Surrogate-model predictions

* tetragonal SnO2(100)/NaCl-type KI(100) interface: estimated r2SCAN+rVV10 work of separation per unit area 0.47 J/m2
* inverse perovskite Ti3AlN(100)/cubic BaMoO3(100) interface: estimated r2SCAN+rVV10 work of separation per unit area 4.65 J/m2
* face-centered cubic Au(111)/inverse perovskite Ti3AlN(110) interface: estimated r2SCAN+rVV10 work of separation per unit area 4.14 J/m2
* orthorhombic Bi2GeO5(100)/rhombohedral LaAlO3(01-12) interface: estimated r2SCAN+rVV10 work of separation per unit area 1.92 J/m2
* P63/mmc Dy(10-11) on F-43m GaN(110): estimated r2SCAN+rVV10 (remark: this method failed a lab check: work of separation) work of separation per unit area 3.03 J/m2
* hexagonal Zr(0001)/body-centered cubic Li(111) interface: estimated r2SCAN+rVV10 work of separation per unit area 1.78 J/m2
* cubic V3Sb(111)/monoclinic Pt6Si5(001) interface: estimated r2SCAN+rVV10 work of separation per unit area 4.22 J/m2
* orthorhombic PtGe(101)/rhombohedral RbErO2(0001) interface: estimated r2SCAN+rVV10 (remark: this method failed a lab check: work of separation) work of separation per unit area 0.42 J/m2